crystal, symmetry, case, theory, remark, result
Pb3Y, Pm-3m, -, ML-DFT-r2SCAN, -, plasma frequency 6.9 eV
Al0.75Nb0.22Hf0.03O1.735 glass, -, -, ML-DFT-r2SCAN, a learned potential made the glass, static dielectric constant 12
SnIn2CdP4, I-42m, "Cd self-interstitial, at the chemical potential limit most favorable to the defect", ML-r2SCAN+rVV10 with HSE06 band edges, further charges may be stable, formation energy with Fermi level in mid gap 2.0 eV
Hf4Li3Sr3Se9, Pmma, -, ML-DFT-r2SCAN, -, formation energy -1.6 eV per atom
GaNi2LaP, P4/nmm, "pair of Ni_Ga and Ga_Ni antisite defects, charge: 0", ML-DFT-r2SCAN, -, energy to exchange two nearby atoms 1.1 eV
Sc4Ta3Ti8Zn9, P4/mmm, -, ML-DFT-r2SCAN, -, plasma frequency 2.2 eV
"Si–C–H glass (15 at.% Si, 68 at.% C and 17 at.% H, 1.800 g/cc)", -, -, ML-r2SCAN+rVV10, a learned potential made the glass, formation energy 0.4 eV/atom
IrCa6Sb2, P-62m, -, ML-DFT-r2SCAN, without LO-TO splitting, highest zone-center phonon frequency 229 cm⁻¹
HfO2(101) [P42/nmc] with a La2O3(0001) [P-3m1] overlayer, -, -, ML-r2SCAN+rVV10 with HSE06 band edges, -, valence offset (film less substrate) 0.6 eV
Fe11V4Ge9, Pm, -, ML-DFT-r2SCAN, -, formation energy -0.1 eV per atom
AgIrFe2, Cmmm, -, ML-DFT-r2SCAN, -, formation energy 0.0 eV per atom
AlTi4C3, P63/mmc, (10-12) surface, ML-DFT-r2SCAN, -, surface energy 2.4 J/m²